Output of a DFT surrogate (not first-principles results).

ML-r2SCAN meta-GGA run on NbPt5P in P4/mmm (remark: without LO-TO splitting) finished: maximum zone-center phonon frequency (no LO-TO splitting) = 317 cm^-1
ML-r2SCAN+U run on BiCo2BC2O10 in P2_1/m (remark: without LO-TO splitting) finished: maximum zone-center phonon frequency (no LO-TO splitting) = 1558 cm^-1
ML-r2SCAN meta-GGA run on SrBaCu2F8 in I422 (remark: without LO-TO splitting) finished: maximum zone-center phonon frequency (no LO-TO splitting) = 502 cm^-1
ML-r2SCAN+rVV10 run on MgBaTe2 in Pmn2_1 (remark: without LO-TO splitting) finished: maximum zone-center phonon frequency (no LO-TO splitting) = 271 cm^-1